Predictions of a model fitted to DFT for possibly hypothetical materials (not first-principles results):

With ML-HSE06 hybrid DFT, we obtain for amorphous Sc59Al36As5 oxide (remark: a learned potential made the glass) an estimated gap with tail states of 5.1 eV.
With ML-HSE06 hybrid DFT, we obtain for amorphous Se57Ta27Sc16 oxide (remark: a learned potential made the glass) an estimated gap with tail states of 4.4 eV.
With ML-HSE06 hybrid DFT, we obtain for amorphous Si0.86Y0.14O1.93 (remark: a learned potential made the glass) an estimated gap with tail states of 6.1 eV.
Calculations on amorphous Si13S87 with ML-r2SCAN+D3 (remark: a learned potential made the glass) yield an estimated gap without tail states of 2.6 eV.
Calculations on amorphous Se0.47Ge0.34As0.19 with ML-HSE06 hybrid DFT (remark: a learned potential made the glass) yield an estimated gap without tail states of 1.9 eV.
With ML-HSE06 hybrid DFT, we obtain for amorphous silicon scandium oxynitride (Si0.88Sc0.12O1.073N0.578) (remark: a learned potential made the glass) an estimated gap with tail states of 4.3 eV.
Calculations on amorphous Se0.47S0.39As0.1Ge0.04 with ML-HSE06 hybrid DFT (remark: a learned potential made the glass) yield an estimated gap without tail states of 2.5 eV.
Calculations on amorphous Ga0.4Ta0.31Sc0.29O1.81 with ML-r2SCAN meta-GGA (remark: a learned potential made the glass) yield an estimated gap with tail states of 3.8 eV.
With ML-HSE06 hybrid DFT, we obtain for amorphous Se0.69Sb0.31 (remark: a learned potential made the glass) an estimated gap without tail states of 1.4 eV.
Calculations on amorphous S0.4Ge0.39As0.21 with ML-HSE06 hybrid DFT (remark: a learned potential made the glass) yield an estimated gap without tail states of 1.9 eV.
Calculations on amorphous Si0.61Al0.24Y0.15O1.8 with ML-HSE06 hybrid DFT (remark: a learned potential made the glass) yield an estimated gap with tail states of 5.8 eV.
Calculations on amorphous Te0.71Ge0.15Al0.14 with ML-HSE06 hybrid DFT (remark: a learned potential made the glass) yield an estimated gap without tail states of 1.4 eV.